Neural-network predictions (not first-principles results):

an ML model of the study of a defect (r2SCAN, against HSE06's band edges) run on tetragonal MgIn2GeN4 [I-42m], substitutional C impurity at the Ge site (remark: further charges may be stable) finished: defect formation energy E_f (EF at midgap, most favorable chemical potentials) = 2.50 eV